compound  space group  theory  elastic stiffness constant C$_{33}$ [GPa]
rhombohedral Pd-Au-Zn compound Pd$_{4}$AuZn$_{3}$  R-3m  ML-r²SCAN  261
monoclinic tantalum platinum selenide Ta$_{2}$PtSe$_{6}$  C2/m  ML-r²SCAN+rVV10  149
La2CrIn2SnSe2  Pmn21  ML-r²SCAN  91
hexagonal Ti-Au-Zn compound TiAuZn  P-62m  ML-r²SCAN  185
monoclinic Pd-Au-Ag compound Pd$_{6}$AuAg  C2/m  ML-r²SCAN  236
monoclinic gallium selenide GaSe$_{2}$  C2  ML-r²SCAN+rVV10  56
monoclinic Sc$_{2}$Zn$_{2}$CN$_{2}$  C2/m  ML-r²SCAN  263
tetragonal Sc-Zr-Zn compound Sc$_{2}$ZrZn$_{5}$  I4/mmm  ML-r²SCAN  120
rhombohedral NiGa$_{2}$GeO$_{6}$  R3  ML-r²SCAN+U  339
Ni3RuSb3  P6122  ML-r²SCAN+rVV10  225
monoclinic Sr-Cu-Ag compound Sr$_{2}$CuAg  P2$_{1}$/m  ML-r²SCAN  46
Mg2Si5P8  Cc  ML-r²SCAN  136